{"compound": "Np4HfS8", "space_group": "C2/m", "method": "ML-r2SCAN", "elastic modulus c12 [GPa]": 36}
{"compound": "Ta5BiMo4N4", "space_group": "#87", "method": "ML-r2SCAN", "elastic modulus c12 [GPa]": 181}
{"compound": "MgCaSn2", "space_group": "#123", "method": "ML-r2SCAN", "elastic modulus c12 [GPa]": 34}
{"compound": "Sc3O4Br", "space_group": "#11", "method": "ML-r2SCAN", "elastic modulus c12 [GPa]": 75}
{"compound": "TcFeAl", "space_group": "#15", "method": "ML-r2SCAN", "elastic modulus c12 [GPa]": 136}
{"compound": "ZnRhPS", "space_group": "#160", "method": "ML-r2SCAN", "elastic modulus c12 [GPa]": 84}
{"compound": "Y2AgRh16", "space_group": "R3m", "method": "ML-r2SCAN", "elastic modulus c12 [GPa]": 154}
{"compound": "Nb3In2C", "space_group": "P4132", "method": "ML-r2SCAN", "elastic modulus c12 [GPa]": 114}
{"compound": "SrCdSb", "space_group": "#12", "method": "ML-r2SCAN+rVV10", "elastic modulus c12 [GPa]": 25}
{"compound": "Ta5In2Cu8Si4Sn2", "space_group": "#25", "method": "ML-r2SCAN", "elastic modulus c12 [GPa]": 93}
{"compound": "Zn6ZrO8", "space_group": "#225", "method": "ML-r2SCAN", "elastic modulus c12 [GPa]": 135}
{"compound": "BaCd3Sn4Se8", "space_group": "Pm", "method": "ML-r2SCAN+rVV10", "elastic modulus c12 [GPa]": 28}
{"compound": "Ca2FeY2HSi4AsO16", "space_group": "#2", "method": "ML-r2SCAN+U", "elastic modulus c12 [GPa]": 77}
{"compound": "TlSb", "space_group": "F-43m", "method": "ML-r2SCAN+rVV10", "elastic modulus c12 [GPa]": 33}
{"compound": "LiCa3InSn3Au4", "space_group": "#111", "method": "ML-r2SCAN", "elastic modulus c12 [GPa]": 43}
{"compound": "TaNi6", "space_group": "I4/mmm", "method": "ML-r2SCAN", "elastic modulus c12 [GPa]": 160}
{"compound": "CAuZn2", "space_group": "#225", "method": "ML-r2SCAN", "elastic modulus c12 [GPa]": 123}
{"compound": "Hf11Zr3BiP7N6", "space_group": "I-42m", "method": "ML-r2SCAN", "elastic modulus c12 [GPa]": 113}
{"compound": "Ag2Zn3SiAs4", "space_group": "C2", "method": "ML-r2SCAN", "elastic modulus c12 [GPa]": 54}
{"compound": "CaY3Pt2", "space_group": "#26", "method": "ML-r2SCAN", "elastic modulus c12 [GPa]": 53}
{"compound": "YScIn2Cu4", "space_group": "R32", "method": "ML-r2SCAN", "elastic modulus c12 [GPa]": 67}
{"compound": "Gd16Ir4Fe4O", "space_group": "F-43m", "method": "ML-r2SCAN", "elastic modulus c12 [GPa]": 48}
{"compound": "Ge9H6S2", "space_group": "#2", "method": "ML-r2SCAN+rVV10", "elastic modulus c12 [GPa]": 11}
{"compound": "TiRh2Bi", "space_group": "P4/mmm", "method": "ML-r2SCAN", "elastic modulus c12 [GPa]": 120}